Approximate values from a learned model for materials that may not exist (not calculations)

ML-r²SCAN run on AlCo gate on a-ZrO2 (remark: a learned potential made the glass) finished: unrelaxed work of separation = 2.43 J/m²
ML-r²SCAN+rVV10 with HSE06 band edges run on PdBi2/1L-HfS2 contact (remark: this method failed a lab check) finished: electron barrier = 0.24 eV
ML-r²SCAN run on Ga5Cu4Ag2Pd4Au5 (space group I-4) finished: formation energy = -0.23 eV per atom
ML-r²SCAN run on PbTi2O5 (space group Pmmn), (001) surface finished: surface energy = 0.43 J/m²